ML estimates (not calculations)

At the ML-r²SCAN with HSE06's shift level, amorphous Si78Sc22 oxide (remark: a learned potential made the glass; this method failed a lab check) shows an estimated optical band gap (Tauc) of 6.28 eV.

According to ML-r²SCAN, crystalline Mo3NbN4 on amorphous HfO2 (remark: a learned potential made the glass; this method failed a lab check) has an effective metal work function of 3.87 eV.

According to ML-r²SCAN+rVV10 with HSE06 band edges, a Co2B(110)/Cu2CdGeTe4(001) stack (remark: this method failed a lab check) has a φBn of 0.28 eV.

At the ML-r²SCAN level, Li4Al7Zn6Ga3 (space group #137) shows a plasma energy ħω_p of 4.83 eV.

At the ML model of the study of adsorption in HSE06 (starting from r²SCAN's structures) level, the (21-31) surface of Sc2RhSi (space group R3m) shows an energy of adsorption of CO from the Heyd–Scuseria–Ernzerhof (HSE06) functional of -2.26 eV.

According to ML-r²SCAN, BAs(001) covered by YCu2 has an interface energy of -0.47 J/m^2.

At the ML-r²SCAN with HSE06's shift level, glassy germanium-arsenic-tellurium-selenium (27 at.% Ge, 23 at.% As, 29 at.% Te and 21 at.% Se) (remark: a learned potential made the glass; this method failed a lab check) shows an estimated optical band gap (Tauc) of 0.80 eV.

At the ML-r²SCAN with hybrid band edges level, Y0.6Tb0.4O1.5/GaN (remark: a learned potential made the glass; this method failed a lab check; 4f levels left out) shows an electron tunneling barrier of 1.30 eV.

At the ML-RPBE level, the (010) surface of FeCo7As8 (space group Cm) shows an oxygen adsorption energy calculated with the RPBE functional of 0.72 eV.

At the ML-r²SCAN+rVV10 level, Tl7GaSi3Se9S3 (space group #2) shows a ΔEf of -0.59 eV atom⁻¹.

According to ML-r²SCAN, In3AtGa2 (space group #139) has an estimated E_gap of 0.00 eV.

According to ML-HSE06, Ba6BiSn2I3 (space group #12) has an estimated E_gap of 0.62 eV.

According to ML-r²SCAN, LaAuPtSi2(103) (space group #129) has an E_vac − EF of 3.98 eV.

According to ML-r²SCAN+rVV10, Cu(001) on LaScO3(010) (orthorhombic perovskite structure) (remark: this method failed a lab check) has a work of separation (WoS) of 1.37 J/m^2.

At the ML-r²SCAN+rVV10 level, P6/mmm TiB2(0001) on R-3m NaLuS2(0001), fit 4 (remark: this method failed a lab check) shows a work of interfacial separation of 0.50 J/m^2.

At the ML-r²SCAN+rVV10 with HSE06 band edges level, a Li-for-Cd substitution in Ruddlesden-Popper Rb2CdCl4 (remark: further charges may be stable) shows a (-/0) defect level above the top of the valence band of 1.53 eV.

At the ML-r²SCAN level, Zr4C3N (space group #166) shows a bulk resistivity at room temperature of 15.2 μΩ·cm.

At the ML-r²SCAN with HSE06 band edges level, a Mg-for-Hg substitution in Cu2HgGeSeS3 (space group #8) (remark: further charges may be stable) shows a (-/0) defect level above the top of the valence band of 1.34 eV.

According to ML-r²SCAN+rVV10, Na2Sr3PaS6 (space group #12) has an effective hole mass of 43 m_0.

At the ML-r²SCAN+rVV10 level, 1L ZrNCl contacted by Rh(100) shows an unrelaxed W_sep of 0.54 J/m^2.

At the ML-r²SCAN level, the Sb–Si antisite pair in LaSbSiO6 (space group #11) (charge: 0) shows a defect formation energy E_form of a closely spaced antisite pair of 2.44 eV.

According to ML-r²SCAN, ZnHf2O5 (space group #9) (remark: without LO-TO splitting) has a maximum zone-center phonon frequency (no LO-TO splitting) of 773 cm-1.

According to ML-r²SCAN with HSE06 band edges, a F-for-O substitution in Ga2Si2O7 (space group #14) (remark: further charges may be stable) has a (-/0) defect level above the top of the valence band of 4.82 eV.

At the ML-r²SCAN+rVV10 level, Sc2In2N (space group #166) shows a ΔEf of -1.11 eV atom⁻¹.